1. MgBr<sub>2</sub>(0001) on a cubic HfO<sub>2</sub>(111) substrate: ML-r2SCAN+rVV10 (remark: this method failed a lab check) work of separation W<sub>sep</sub> 0.3 J m⁻²